Surrogate-model predictions

Li (100) on an Ag2BaGeS4 (001) substrate by ML-r²SCAN+rVV10 (remark: this method failed a lab check: work of separation) → interfacial work of separation 1.87 J m⁻²
Rh (100) on a ZnIn2Te4 (001) substrate by ML-r²SCAN+rVV10 (remark: this method failed a lab check: work of separation) → interfacial work of separation 2.67 J m⁻²
HfMo2 (100) on a Pd4Se (001) substrate by ML-r²SCAN+rVV10 → interfacial work of separation 5.55 J m⁻²
NbP (103) on a Nb (111) substrate by ML-r²SCAN+rVV10 → interfacial work of separation 3.72 J m⁻²
I4/m Zr5Te4(100) on P213 CoSi(110) by ML-r²SCAN+rVV10 → interfacial work of separation 1.35 J m⁻²
Zn(0001) on PbF2(111) (fluorite structure) by ML-r²SCAN+rVV10 (remark: this method failed a lab check: a work of adhesion's change between two substrates) → interfacial work of separation 0.42 J m⁻²
ZnSb (100) on a Rb3AuO (110) substrate by ML-r²SCAN+rVV10 → interfacial work of separation 0.62 J m⁻²
R-3m Ca2PI(10-14) on P-3m1 PtS2(0001) by ML-r²SCAN+rVV10 → interfacial work of separation 0.5 J m⁻²
Fe (110) on a Sn (100) substrate by ML-r²SCAN+rVV10 → interfacial work of separation 2.93 J m⁻²
I41/amd Sn(110) on R3m MoS2(0001) by ML-r²SCAN+rVV10 (remark: this method failed a lab check: work of separation) → interfacial work of separation 0.38 J m⁻²
RbAu (110) on a ZnSe (100) substrate by ML-r²SCAN+rVV10 → interfacial work of separation 0.69 J m⁻²
Ca (111)/olivine-structured BeAl2O4 (100) by ML-r²SCAN+rVV10 (remark: this method failed a lab check: a work of adhesion's change between two substrates) → interfacial work of separation 1.99 J m⁻²
TiSb2 (101) on a LaMg3 (110) substrate by ML-r²SCAN+rVV10 → interfacial work of separation 1.83 J m⁻²
Ba2ZnN2 (101) on a tetragonal ZrO2 (100) substrate by ML-r²SCAN+rVV10 → interfacial work of separation 0.97 J m⁻²
VIr3 (111) on a cubic ZrO2 (111) substrate by ML-r²SCAN+rVV10 (remark: this method failed a lab check: work of separation) → interfacial work of separation 1.64 J m⁻²
BaF2 (111) on a RbLuS2 (10-11) substrate by ML-r²SCAN+rVV10 → interfacial work of separation 0.42 J m⁻²
FeNi (100) on a TmTl (100) substrate by ML-r²SCAN+rVV10 → interfacial work of separation 3.71 J m⁻²
HoTl (110) on a CrB4 (001) substrate by ML-r²SCAN+rVV10 → interfacial work of separation 3.11 J m⁻²
P6/mmm NdGa2(0001) on Pmmn Cu3Sn(100) by ML-r²SCAN+rVV10 → interfacial work of separation 2.39 J m⁻²
Ti3AlC (100) on a SrGa4 (112) substrate by ML-r²SCAN+rVV10 → interfacial work of separation 2.16 J m⁻²
ScAl3 (100) on a SrAl4O7 (110) substrate by ML-r²SCAN+rVV10 (remark: this method failed a lab check: work of separation) → interfacial work of separation 1.63 J m⁻²
tetragonal YSi2 (101) on a SrTiO3 (100) substrate by ML-r²SCAN+rVV10 (remark: this method failed a lab check: work of separation) → interfacial work of separation 2 J m⁻²
ScNiSb (110) on a cubic ZnS (110) substrate by ML-r²SCAN+rVV10 → interfacial work of separation 1.1 J m⁻²
Ru (10-11) on an YB2 (10-11) substrate by ML-r²SCAN+rVV10 → interfacial work of separation 3.99 J m⁻²